Estimates for ideal, clean interfaces

* Immm Nb3B4(001) on P63/m Nb3Se4(10-10): surrogate r²SCAN+rVV10 interface separation energy 2.35 J m⁻²
* orthorhombic Al₂TiO₅(010) on a trigonal SiO₂(011̄1) substrate: surrogate r²SCAN+rVV10 interface separation energy 1.72 J m⁻²
* P63/mmc Mg(0001) on P63/mmc MoTe2(0001): surrogate r²SCAN+rVV10 (remark: this method failed a lab check: work of separation) interface separation energy 0.45 J m⁻²
* Fm-3m Ca(111) on P-31c Ti6O(0001): surrogate r²SCAN+rVV10 interface separation energy 2.19 J m⁻²
* Pm-3m Ni3Si(110) on P3221 SiO2(10-11): surrogate r²SCAN+rVV10 (remark: this method failed a lab check: work of separation) interface separation energy 2.5 J m⁻²
* interface between CuAu(101) and tugarinovite-structured MoO₂(010): surrogate r²SCAN+rVV10 (remark: this method has passed no lab check, and failed one on pairs that react) work of interfacial separation per unit area 0.85 J m⁻²
* Fddd TiSi2(001) on Cmc21 Si2N2O(110): surrogate r²SCAN+rVV10 (remark: this method failed a lab check: work of separation) interface separation energy 2.06 J m⁻²
* fluorite-type PtIn₂(110) on an orthorhombic YF₃(010) substrate: surrogate r²SCAN+rVV10 (remark: this method failed a lab check: work of separation) interface separation energy 0.33 J m⁻²
* Pmmn TaNi3(001) on Fm-3m La(111): surrogate r²SCAN+rVV10 interface separation energy 3.52 J m⁻²
* cubic InAs(110) on a cubic Rb₂Te(110) substrate: surrogate r²SCAN+rVV10 interface separation energy 0.43 J m⁻²
* orthorhombic TiGe₂(001) on a tetragonal TiAlN₂(110) [rock salt (100)] substrate: surrogate r²SCAN+rVV10 interface separation energy 1.58 J m⁻²
* full-Heusler Co₂FeAl(110) on a tetragonal Si₃Ge(112) [diamond structure (110)] substrate: surrogate r²SCAN+rVV10 (remark: this method failed a lab check: work of separation) interface separation energy 3.48 J m⁻²
* CsCl-type ErMg(111) on an orthorhombic SrCaSn(100) substrate: surrogate r²SCAN+rVV10 (remark: this method failed a lab check: work of separation) interface separation energy 1.39 J m⁻²
* Fm-3m Rh(111) on P-4m2 InGaP2(100) [zincblende (110)]: surrogate r²SCAN+rVV10 (remark: this method failed a lab check: work of separation) interface separation energy 3.11 J m⁻²
* CrB-type NiB(111) on a cubic CoGa(110) substrate: surrogate r²SCAN+rVV10 interface separation energy 3.38 J m⁻²
* tetragonal CdSiAs₂(110) on a tetragonal LaOBr(001) substrate: surrogate r²SCAN+rVV10 interface separation energy 0.25 J m⁻²
* hexagonal Ru(0001) on an orthorhombic ScSi(111) substrate: surrogate r²SCAN+rVV10 interface separation energy 3.81 J m⁻²
* P6322 Ni3N(10-11) on P4/mbm Mo3B2(110): surrogate r²SCAN+rVV10 interface separation energy 5.39 J m⁻²
* CaCu5-type ThIr₅(0001) on a rhombohedral InF₃(0001) substrate: surrogate r²SCAN+rVV10 (remark: this method failed a lab check: work of separation) interface separation energy 1.78 J m⁻²
* Cmcm Hf3AlN(010) on I4/mmm Cs2HgO2(001): surrogate r²SCAN+rVV10 (remark: this method failed a lab check: work of separation) interface separation energy 0.77 J m⁻²
* Cmcm BaPd(010) on I-42d ZnSnSb2(110): surrogate r²SCAN+rVV10 (remark: this method failed a lab check: work of separation) interface separation energy 1.13 J m⁻²
* cubic La(111) on a cubic NbN(100) substrate: surrogate r²SCAN+rVV10 interface separation energy 2.45 J m⁻²
* MAX-phase Ti₂GaN(0001) on a cubic Co₂MnSi(211) substrate: surrogate r²SCAN+rVV10 interface separation energy 4.71 J m⁻²
* cubic Ir(110) on a tetragonal CaHI(001) substrate: surrogate r²SCAN+rVV10 (remark: this method failed a lab check: work of separation) interface separation energy 0.74 J m⁻²